Neural-network predictions for real and hypothetical materials (not first-principles results).

We ran ML-DFT-r2SCAN on the hafnium niobium selenide Hf₂NbSe₃ in Pnma, orthorhombic and found that its reflectance at 633 nm is 45.8 %.